Surrogate-model predictions

The S_O substitutional defect immediately neighbouring a single P atom replacing Ge in argutite (GeO2) was studied in ML-HSE06 (remark: shallow levels aren't counted), where its ε(+3/+1) above the valence band maximum equals 0.52 eV. Cl substituting for O as a nearest neighbour of a single Ge atom replacing Al in corundum (Al2O3) was studied in ML-HSE06, where its binding energy with pair and constituents neutral equals 3.87 eV. Within ML-HSE06, the 1NN complex of one Be atom in place of a host Si atom with a single O interstitial in diamond cubic Si (space group Fd-3m) is found to have a binding energy of the pair in charge state -1 of 0.51 eV. A complex of an I_N substitution and a Ta_Al substitution in wurtzite AlN (space group P63mc) was studied in surrogate HSE06, where its binding energy of the neutral pair equals 1.65 eV. An extra, interstitial O atom beside P substituting for O in polar orthorhombic HfO2 was studied in ML-predicted HSE06 (remark: shallow levels aren't counted), where its +1/-1 ionization level above the VBM equals 3.09 eV. The O_P-Li_i pair in zinc-blende InP was studied in surrogate HSE06, where its binding energy (positive if they attract) (Fermi level at the valence band's top) equals -0.16 eV. The 1NN complex of a single Ba atom replacing Si with the N_O substitutional defect in quartz (SiO2) (space group P3221) was studied in ML-predicted HSE06 (remark: shallow levels aren't counted), where its transition level above valence band (0/-1) equals 3.07 eV. An Al_Ga substitution paired with Sc on the Zn site in InGaZnO4 (space group P2/m) (an ordered alloy) was studied in surrogate HSE06, where its stabilization energy of the pair in Al_Ga(0) + Sc_Zn(+1) → Al_Ga–Sc_Zn(+1) equals 0.04 eV. Within estimated HSE06, one La atom in place of a host Zr atom next to the W_Zr substitutional defect in Hf0.5Zr0.5O2 in hafnia's polar orthorhombic form, with Hf and Zr in alternate (001) planes (remark: shallow levels aren't counted) is found to have a ε(+2/+1) referenced to the valence band edge of 0.46 eV. Within ML-predicted HSE06, a complex of Si at a N site and a H_i interstitial in wurtzite GaN (space group P63mc) is found to have a complex binding energy for total charge +1 of 0.65 eV. Within ML-HSE06, the nearest-neighbour configuration of a single Be atom replacing Al and Sr at a site normally held by La in rhombohedral LaAlO3 (space group R-3c) is found to have a binding energy (attraction positive) for Be_Al(+2) + Sr_La(0) → Be_Al–Sr_La(+2) of 0.39 eV. An Al_Si substitution next to substitutional Au on the Si sublattice in 4H-SiC was studied in ML-predicted HSE06, where its binding energy associated with Al_Si(-1) + Au_Si(0) → Al_Si–Au_Si(-1) equals 0.1 eV. Within ML-estimated HSE06, a Li_In substitution paired with a Sn_In substitution in bixbyite In2O3 (space group Ia-3) is found to have a binding energy (positive if they attract) (Li_In(0) + Sn_In(+1) → Li_In–Sn_In(+1)) of 0.28 eV. An extra F atom between lattice sites adjacent to the Ga-on-N substitution in BN (space group F-43m) was studied in surrogate HSE06 (remark: shallow levels aren't counted), where its transition level above valence band (-2/-3) equals 4.8 eV. Within ML-estimated HSE06, the first-neighbour pair formed by P on the Si sublattice and substitutional Ga on the Ge site in SiGe, ordered as zinc blende (the real alloy is random) is found to have an equilibrium binding energy at mid-gap of 0.63 eV. The La_Mo-O_i pair in 2H-MoS2 (space group P63/mmc) was studied in ML-estimated HSE06, where its binding energy of the complex formed via La_Mo(0) + O_i(0) → La_Mo–O_i(0) equals 0.5 eV.